Estimates, from a fitted model

For each compound: ML-estimated refractive index; ML-estimated modulus of compression [GPa]; ML-estimated room-temperature thermal conductivity [W/(cm K)]
BaEr2Ge2O8, 1.83, 100, 0.0221
Ca2NiP2(H2O5)2, 1.65, 79, 0.0262
Mg2CaN4Mo, 2.28, 97, 0.061
Br4MgRb2 (Pnma), 1.64, 15.8, 0.0071
Cs2Cu0.04Pd0.96F6, 1.50, 16.5, 0.0094
Sr9Fe2I12O6, 2.01, 28.8, 0.0113
BaPdF6 (barium hexafluoropalladate), 1.64, 46.2, 0.0143
LiAlSnO4, 1.82, 136, 0.059
Rb2Mg2(MoO4)3, 1.71, 32.2, 0.0174
ZnCrN2, 3.66, 228, 0.137
Al0.36AsGa0.64, 3.22, 76, 0.128
RbFeSi3O8, 1.60, 54, 0.0284
Zr0.6Al0.4O1.893 (Fm-3m), 2.07, 205, 0.0478
AuI3 (gold triiodide), 2.76, 13.0, 0.0071
Cs2PbICl5, 1.87, 12.0, 0.00335
KBaH4Cl3O2, 1.60, 21.4, 0.0088
KCdBr3, 1.82, 20.2, 0.0056
Pb3Bi2O9 (P6_3/m), 2.55, 89, 0.0154
CaYb4O7, 1.94, 140, 0.0345
Rb2Co2W3O12, 1.87, 43.2, 0.0200
SnH8N2F6, 1.44, 21.7, 0.0195
Cs3WNO3, 1.81, 25.7, 0.0077
Ca4InN3O, 2.31, 96, 0.0353
Al2Ga3Si3O12, 1.75, 155, 0.0440